# Approximate values from a learned model for known or invented materials

When the (211) CaI4LiNa surface (space group No. 91) is calculated with ML-r2SCAN+rVV10, the surface energy γ is 0.28 J/m^2.